Approximate values: calculated results with some random noise added.

For the transition level above valence band (0/-2) for an Al-on-Zr substitution adjacent to a La-on-Hf substitution in monoclinic ordered Hf$_{0.5}$Zr$_{0.5}$O$_{2}$ (Pc, an ordered alloy) (remark: the host may rearrange around Al_Zr–La_Hf(0)), the approximate HSE06 value is about 1.85 eV.
Using approximate r2SCAN+rVV10 with HSE06 band edges, we find that the hole barrier from the lower sheet into the upper for Mo0.75W0.25Te2 on PbI2 (remark: this method failed a lab check: barrier for holes) is -1.87 eV.
In approximate HSE06 with spin–orbit coupling, the hole barrier from the first layer into the second associated with the junction between InP and InP$_{0.8125}$As$_{0.1875}$ on a (001) GaP$_{0.3125}$Sb$_{0.6875}$ substrate is about -0.06 eV.
Modelling a substitutional B dopant adjacent to a substitutional S dopant in germanium (Ge) with approximate HSE06, one finds that the binding energy (positive if they attract) (between neutral defects) is 0.87 eV.
Estimated segregation energy (from the interior of In0.5Ga0.5P) for B replacing Ga or In at the interface of In$_{0.5}$Ga$_{0.5}$P grown on GaAs(001) (0.78×10¹⁴ per cm²) (approximate r2SCAN): about -0.07 eV.
Within approximate r2SCAN (VASP, relaxed, force limit: 0.01), the shift of the electron barrier for As for Si in plane 1 (site 1, with 4 Si as neighbours) at a contact of amorphous Y0.33Si0.67 on Si, sample 4 comes to about -0.28 eV.
